Estimated by a model fitted to DFT

Within estimated r2SCAN+rVV10, cubic cesium hexachloroplumbate(IV) (111) with an orthorhombic Cu₂SnTe₃(101) overlayer (remark: this method failed a lab check: work of separation) is found to have a work of separation of 0.8 J/m2.
Within estimated r2SCAN+rVV10, hexagonal PtSn(101̄0) with a cubic MgAu(100) overlayer is found to have a work of separation of 1.86 J/m2.
Within estimated r2SCAN+rVV10, Fd-3m LiGa(110) on I4/mmm KAgO(101) (remark: this method failed a lab check: work of separation) is found to have a work of separation of 0.74 J/m2.
Within estimated r2SCAN+rVV10, P6/mmm SrPd5(0001) on Pm-3m ThTe(110) is found to have a work of separation of 3.44 J/m2.
Within estimated r2SCAN+rVV10, F-43m InAs(111)A on I41/amd ThCl4(100) is found to have a work of separation of 0.37 J/m2.
Within estimated r2SCAN+rVV10, hexagonal titanium(101̄1) with a cubic neodymium monoselenide (100) overlayer is found to have a work of separation of 2.08 J/m2.
Within estimated r2SCAN+rVV10, hexagonal hafnium diboride (0001) with a hexagonal Nb₅N₆(0001) overlayer is found to have a work of separation of 3.21 J/m2.
Within estimated r2SCAN+rVV10, hexagonal yttrium diboride (101̄0) with a cubic Co₂FeSi(111) overlayer is found to have a work of separation of 6.45 J/m2.
Within estimated r2SCAN+rVV10, hexagonal copper scandium oxide (112̄0) with an orthorhombic antimony selenide (100) overlayer is found to have a work of separation of 0.39 J/m2.
the interface between nickel(111) and niobium pentoxide (111) (B-type pentoxide type) was studied in estimated r2SCAN+rVV10 (remark: this method failed a lab check: a work of adhesion's change between two substrates), where its work of separation equals 1.26 J/m2.
Within estimated r2SCAN+rVV10, tetragonal niobium phosphide (001) with a tetragonal titanium trialuminide (101) overlayer is found to have a work of separation of 3.82 J/m2.
Within estimated r2SCAN+rVV10, cubic LiTl(100) with a tetragonal Nb₅Se₄(100) overlayer is found to have a work of separation of 0.71 J/m2.
Within estimated r2SCAN+rVV10, hexagonal Ti₂AlN(0001) with a cubic ErMg(110) overlayer is found to have a work of separation of 3.15 J/m2.
hexagonal vanadium aluminum carbide (0001) with a rhombohedral antimony(0001) overlayer was studied in estimated r2SCAN+rVV10, where its work of separation equals 2.06 J/m2.
Within estimated r2SCAN+rVV10, cubic LuPd(110) with a cubic TiRu(100) overlayer is found to have a work of separation of 3.72 J/m2.
Within estimated r2SCAN+rVV10, cubic barium stannate (100) with a cubic zinc chromite (100) overlayer is found to have a work of separation of 2 J/m2.